# Machine-learning estimates for materials that may not exist (not simulated directly)

Sr$_{2}$Pt$_{9}$Bi$_{3}$ (C2/c), (001) slab
functional: ML-PBEsol
surface energy: 0.93 J/m2

AlIn/a-HfO$_{2}$
functional: ML-r²SCAN
remark: a learned potential made the glass; this method failed a lab check
EWF: 3.60 eV